Surrogate-model predictions (not calculations):

TaCo3B2 in Imma; ML-DFT (PBEsol); E_f -0.6 eV/atom
BaSrFe2Ge2N in P21/m; ML-DFT (PBEsol); E_f -0.5 eV/atom
amorphous SiO₂/HfO₂ with a mixed-oxide dipole layer (75% P, 25% Ca); ML-DFT (r2SCAN) (remark: a learned potential made the glass; this method failed a lab check; the HfO2 is largely crystalline); shift in threshold voltage -0.55 V
junction between PbHf₀.₂₅Ti₀.₇₅O₃ and KTa₀.₇₅Nb₀.₂₅O₃ on SrTiO₃(001); an ML model of a dielectric-dependent hybrid with spin–orbit coupling (remark: this method failed a lab check); CBO (KTa₀.₇₅Nb₀.₂₅O₃ − PbHf₀.₂₅Ti₀.₇₅O₃) -0.1 eV
amorphous C₂₃H₄₈Nb₁₁Zr₁₈ (mass density 2.142 g cm⁻³); ML-r2SCAN+rVV10 (remark: a learned potential made the glass); energy of formation ΔEf -0.3 eV/atom
In0.5Al0.25Ga0.25As/Cd0.875Mg0.125Se on InP(001); ML-HSE06 with spin–orbit coupling (remark: this method failed a lab check); VBO (In₀.₅Al₀.₂₅Ga₀.₂₅As − Cd₀.₈₇₅Mg₀.₁₂₅Se) 0.7 eV
BiNaO₂(0 0 1) in C2/c, from the bulk band edges; ML-DFT (r2SCAN); ionization potential (IP) 4.3 eV
tetragonal SrTiN₂(001)/rhombohedral GeTe(112̄0) interface, fit 2; ML-r2SCAN+rVV10 with HSE06 band edges; VBO (SrTiN₂ − GeTe) 0.0 eV
AgAsGa₂Se₂ in I4̄m2, substitutional magnesium impurity at the gallium site (Mg(Ga)), under the most favorable growth conditions for the defect; ML-r2SCAN+rVV10 with HSE06 band edges (remark: further charges may be stable); formation energy with the Fermi level at midgap 0.9 eV
NdO₈RbSe₂ in P2₁2₁2₁; ML-DFT (r2SCAN); valence-band hole effective mass 14 m₀
MgRh₂Sr₂ in Pmm2; ML-DFT (r2SCAN); plasma energy ħω_p 3.0 eV
Ca₅HP₃(101̄2) in P6₃/mcm; ML-r2SCAN+rVV10; surface energy γ 1.0 J m⁻²
In6Cu3AgAu2O12 in P21, interstitial O; ML-r2SCAN with HSE06 band edges (remark: further charges may be stable); charge-state transition level (+1/0) referenced to the VBM 0.6 eV
Si0.125Ge0.875/AlAs on Si0.75Ge0.25(001); ML-HSE06 with spin–orbit coupling (remark: this method failed a lab check); CBO (AlAs − Si₀.₁₂₅Ge₀.₈₇₅) -0.2 eV
cubic SrMg(110)/cubic SiGe(110) interface; ML-r2SCAN+rVV10 with HSE06 band edges (remark: this method failed a lab check); Ec − EF at the interface 0.7 eV
K₂Sc₆Te₉ in P6₃/mcm; ML-r2SCAN+rVV10; E_f -1.4 eV/atom
Hf5PdZn4 in Immm; ML-DFT (r2SCAN); E_f -0.3 eV/atom
Ta2Co on β-Ga2O3(100); ML-r2SCAN with HSE06 band edges (remark: this method failed a lab check); Ec − EF at the interface 0.2 eV
Bi₂Te₃ (bismuth telluride) in R3̄c; ML-hybrid DFT (HSE06); predicted bandgap energy 0.9 eV
amorphous Ga23Hf10Te67; ML-r2SCAN+rVV10 (remark: a learned potential made the glass); mass per unit volume 5.8 g/cm³
Ba₁₀MnO₂₀Ru₄ in I4/mmm, neutral vacancy on the oxygen sublattice (V(O)), O-rich; ML-DFT (r2SCAN); defect formation energy 3.2 eV
amorphous Zn74Ga16Ge10 oxide; ML-r2SCAN+rVV10 (remark: a learned potential made the glass); E-modulus 89 GPa
AuRe₃Se₄ in P1̄, substitutional fluorine impurity at the selenium site (F(Se)), under the most favorable growth conditions for the defect; ML-r2SCAN+rVV10 with HSE06 band edges (remark: further charges may be stable); formation energy with the Fermi level at midgap 1.8 eV
B-type pentoxide-type Nb₂O₅(100) covered by Be(0001); ML-r2SCAN+rVV10 with HSE06 band edges; Ec − EF at the interface 0.5 eV
P-1 In4Sn3O12(001) on F-43m GaSb(111)A; ML-r2SCAN+rVV10 with HSE06 band edges; VBO (In₄Sn₃O₁₂ − GaSb) -3.2 eV
KP₃Zn₄(101̄7) in R3̄m; ML-r2SCAN+rVV10; surface energy γ 0.6 J m⁻²
Ba₅Zn in P4/mmm; ML-DFT (r2SCAN); plasma energy ħω_p 2.0 eV
P42/mnm IrO2(110) on Cmcm CrB(021); ML-r2SCAN+rVV10 (remark: this method failed a lab check); ideal work of separation 4.0 J m⁻²
DyO₆Ra₂Ru in P4₂; ML-DFT (r2SCAN) (remark: without LO-TO splitting); maximum zone-center phonon frequency (no LO-TO splitting) 754 cm⁻¹
amorphous Ge₁₁Sb₂₇Se₅₀Si₁₂; ML-r2SCAN+D3 (remark: a learned potential made the glass); per-atom formation energy -0.2 eV/atom
amorphous Mg0.7Al0.3O1.15 on InSb; ML-r2SCAN with hybrid band edges (remark: a learned potential made the glass; this method failed a lab check); conduction band offset (Mg₀.₇Al₀.₃O₁.₁₅ relative to InSb) 3.0 eV
Lu₃S₆Sc in P2₁/m; ML-DFT (r2SCAN); E_f -2.3 eV/atom